Estimated by a model fitted to DFT

formula	method	remark	result
tetragonal HgCdTe₂(001) [zincblende (100)] on a cubic CaF₂(110) substrate	ML-r2SCAN+rVV10	-	work of interfacial separation 0.23 J/m²
hexagonal Nb₃Se₄(112̄0) on a cubic Ni(110) substrate	ML-r2SCAN+rVV10	-	work of interfacial separation 1.77 J/m²
tetragonal Ta₂Ni(211) on a rhombohedral YOF(0001) substrate	ML-r2SCAN+rVV10	this method failed a lab check: work of separation	work of interfacial separation 0.9 J/m²
cubic Ir(111) on an orthorhombic PbBi₂S₄(001) substrate	ML-r2SCAN+rVV10	this method failed a lab check: work of separation	work of interfacial separation 2.03 J/m²
cubic ThRh₃(111) on a cubic LaB₆(111) substrate	ML-r2SCAN+rVV10	-	work of interfacial separation 4.15 J/m²
cubic LaS(100) on a rhombohedral LiPb(011̄2) substrate	ML-r2SCAN+rVV10	-	work of interfacial separation 0.83 J/m²
V(110)–FeSi-type CoSi(110) interface	ML-r2SCAN+rVV10	this method has passed no lab check, and failed one on pairs that react	work of separation (WoS) 4.43 J/m²
hexagonal Ti₂AlC(0001) on a cubic YB₁₂(111) substrate	ML-r2SCAN+rVV10	-	work of interfacial separation 8.41 J/m²